These notes report only estimates from a machine-learned model of what the named methods would give, not calculations or measurements. Some random noise has been added.

Next is the nearest-neighbour pair of La on the Ga sublattice and Cr on the Ga sublattice in wurtzite GaN, where estimated HSE06 puts the neutral-state binding energy at 1.2 eV.
The binding energy (cost of moving the two defects far apart, all species neutral) that estimated HSE06 assigns to GaN with the Cu_i defect sitting right next to substitutional F on the N site is 1.19 eV.
Entry for a pair of adjacent defects in θ-Al2O3 comprising interstitial W and S occupying one O site: estimated HSE06 pair stabilization energy (energy saved by combining two neutral defects into a neutral complex) = -0.2 eV.
When 3C-SiC containing interstitial Ru and one N atom in place of a host C atom as nearest neighbours (remark: all defects neutral) is treated with estimated HSE06, the binding energy is 1.3 eV.
[estimated HSE06] The neutral complex binding energy for the Mn interstitial adjacent to the In_Al substitutional defect in AlN (P63mc) is 1.13 eV.
In estimated HSE06, the pair binding strength (energy by which the neutral pair lies below its separate neutral constituents) associated with an extra Cr atom between lattice sites and a single Ru atom replacing Ga on neighbouring sites in GaP (F-43m) is 1.81 eV.
The estimated HSE06 data give the defect-defect binding energy for Sb occupying one O site paired with an extra Ru atom between lattice sites at nearest-neighbour distance in CeO2 (remark: all defects neutral) as 1.8 eV.
Estimated HSE06 predicts the pairwise binding energy for a single Bi atom replacing Ga and Ta at an interstitial site in adjacent positions in the GaN lattice (remark: all defects neutral) to be 1.0 eV.
Note that the estimated HSE06 defect-pair binding energy for a pair of adjacent defects in CaF2 (Fm-3m) comprising the Sb_Ca substitutional defect and Y on the Ca sublattice (remark: all defects neutral) is 0.99 eV.
Applied to the 1NN complex of an extra Nb atom between lattice sites with the Au interstitial in wurtzite AlN, estimated HSE06 gives the neutral complex binding energy as about 2.2 eV.
The value we adopt for the estimated HSE06 pair dissociation energy (energy needed to split the neutral pair into isolated neutral defects) of Si2N2O (Cmc21) with a single N vacancy sitting right next to Ru substituting for N is 2.0 eV.
For the first-neighbour pair formed by vanadium occupying one Si site and one Bi atom in place of a host O atom in α-quartz SiO2, estimated HSE06 gives the pair binding energy (neutral charge states, negative if unbound) as 4.19 eV.
For the defect-pair binding energy (all species neutral, positive for attraction) of Pt at an interstitial site taken up by a vacancy left by a missing Al atom in rhombohedral LaAlO3, estimated HSE06 yields about 8.9 eV.
Estimated HSE06 pair binding strength (energy by which the neutral pair lies below its separate neutral constituents) for interstitial Sc adjacent to the Zn_In substitutional defect in In2O3: 4.1 eV.
The defect binding energy (pair and separate parts all uncharged, positive means bound) that estimated HSE06 assigns to substitutional Mo on the Ge site paired with an interstitial Zr atom at nearest-neighbour distance in GeO2 (P42/mnm) is 2.13 eV.
Next is a defect pair in zinc-blende InP with the Mo interstitial next to Si substituting for P, where estimated HSE06 puts the pair dissociation energy (energy needed to split the neutral pair into isolated neutral defects) at about 2.0 eV.
Modelling a single Pd atom replacing Ga and La occupying one Ga site on neighbouring sites in β-Ga2O3 with estimated HSE06, one finds that the complex binding energy (sum of the two neutral formation energies minus that of the neutral pair) is about 0.6 eV.
